orthorhombic Y2MgRu3 (space group Cmmm); ML-r2SCAN; hyperbolic spectral bandwidth Δ(ħω): 0.000 eV
tetragonal V3CoRu4 (space group I4/mmm); ML-r2SCAN; hyperbolic spectral bandwidth Δ(ħω): 0.000 eV